Estimated by a model fitted to DFT

cubic titanium carbide (TiC) (space group Fm-3m), V_C-mediated P_C diffusion, rock-salt by surrogate r2SCAN meta-GGA -> migration barrier 4.52 eV
WS2 (space group P63/mmc), Mo migration by the interstitial mechanism, bulk 2H, charge +2 by ML-predicted r2SCAN meta-GGA -> migration barrier 1.27 eV
cubic Ge (space group Fd-3m), vacancy-mediated vanadium diffusion on the Ge sublattice, diamond-cubic, q = +2 by surrogate r2SCAN meta-GGA -> migration barrier 1.43 eV
monoclinic zirconium oxide (ZrO2) (space group P2_1/c), migration of the Ge interstitial, monoclinic, q = +2 by estimated r2SCAN meta-GGA -> migration barrier 2.84 eV
C (space group Fd-3m), Ga migration by the interstitial mechanism, diamond-cubic, charge +3 by ML-estimated r2SCAN meta-GGA -> migration barrier 2.44 eV
cubic SiC (space group F-43m), V_Si-mediated In_Si diffusion, 3C, q = -1 by ML-predicted HSE06 hybrid DFT -> migration barrier 5.25 eV
cubic Si (space group Fd-3m), V_Si-mediated Pd_Si diffusion, diamond-cubic, q = 0 by estimated r2SCAN meta-GGA -> migration barrier 1.17 eV
hexagonal tungsten selenide (WSe2) (space group P6_3/mmc), migration of the As interstitial, bulk 2H, q = +3 by ML-r2SCAN meta-GGA -> migration barrier 1.31 eV